These calculated values have been blurred a little, so none is exact

Task: estimate the approximate hybrid DFT (HSE06) result for Be at the Al position paired with an Al vacancy in wurtzite AlN (remark: Be_Al–v_Al can rearrange into a lower defect; v_Al can rearrange into a lower defect).
Answer: binding energy (positive if they attract) (Be_Al(0) + v_Al(0) → Be_Al–v_Al(0)) 0.54 eV

Q: What does approximate hybrid DFT (HSE06) give for F on O's site next to Li on Zn's site in InGaZnO4 (P2/m) (an ordered alloy)?
A: The binding energy (positive if they attract) (F_O(+1) + Li_Zn(0) → F_O–Li_Zn(+1)) is -0.02 eV.

Task: estimate the approximate hybrid DFT (HSE06) result for Cl at the O position paired with Li at the Ga position in monoclinic Ga2O3 (remark: the host may rearrange around Cl_O–Li_Ga(+2)).
Answer: binding energy (positive if they attract) (Cl_O(+1) + Li_Ga(+1) → Cl_O–Li_Ga(+2)) 0.87 eV

Task: estimate the approximate hybrid DFT (HSE06) result for Sc at the Hf position paired with Sr at the Hf position in ferroelectric orthorhombic HfO2.
Answer: binding energy (positive if they attract) (Fermi level at the conduction band's bottom) -0.36 eV

Task: estimate the approximate hybrid DFT (HSE06) result for La at the Zr position paired with H in an interstitial position in ordered Hf0.5Zr0.5O2 (#7) (ordered alloy structure).
Answer: binding energy (positive if they attract) (La_Zr(-1) + H_i(-1) → La_Zr–H_i(-2)) 0.27 eV

Task: estimate the approximate hybrid DFT (HSE06) result for Mg at the Ga position paired with S at the N position in wurtzite GaN.
Answer: binding energy (positive if they attract) (Mg_Ga(-1) + S_N(+1) → Mg_Ga–S_N(0)) 0.63 eV

Q: What does approximate hybrid DFT (HSE06) give for interstitial F next to interstitial F in monoclinic ZrO2 (P21/c) (remark: F_i can rearrange into a lower defect)?
A: The binding energy (positive if they attract) (Fermi level at the conduction band's bottom) is 0.07 eV.

Q: What does approximate hybrid DFT (HSE06) give for a vacancy of La next to a vacancy of O in hexagonal La2O3 (P-3m1) (remark: the host may rearrange around v_La–v_O(+1); the host may rearrange around v_La(-1))?
A: The binding energy (positive if they attract) (v_La(-1) + v_O(+2) → v_La–v_O(+1)) is 1.1 eV.